Estimates, from a fitted model

Columns: ML-estimated bandgap [electron volts]; ML-estimated electronic dielectric constant; ML-estimated formation enthalpy [eV/atom]; ML-estimated Debye temperature [kelvins]; ML-estimated rigidity modulus [GPa]
PbGdNa3Cl10 4.01, 2.98, -1.89, 176, 7.5
Ca3Se3O10H2 4.91, 3.06, -1.92, 340, 23.4
Y0.8Fe0.2O1.4H0.2 2.71, 3.82, -3.22, 452, 59
S2PHO8 7.33, 2.53, -1.57, 317, 13.3
TaMn1.3642Cd0.0278Se3 0.84, 12.1, -0.87, 205, 30.1
Mg4Bi2Cl3 1.49, 6.5, -1.27, 206, 16.4
Sr0.93Sc0.07SnSe3 1.41, 7.4, -1.18, 197, 17.5
barium gadolinium tantalate 4.61, 4.47, -3.45, 388, 72
La3Ag0.94Cu0.06SnSe7 1.80, 7.2, -1.58, 215, 25.1
Be2Si0.9Ru0.1O4 4.12, 2.72, -3.04, 866, 96
La6B0.25Al0.75N3O6 2.51, 5.01, -2.97, 364, 58
Zn0.6Cd0.4Se 2.18, 6.1, -0.80, 227, 22.0
Ge2MgNd6Se14 1.87, 7.4, -1.64, 237, 26.8
Fm-3m Ce0.92Fe0.08O1.9 2.84, 5.6, -3.65, 442, 75
MnB2Se2N2 2.19, 5.7, -0.67, 276, 21.3
tribarium diantimonide 0.81, 10.0, -1.19, 158, 15.2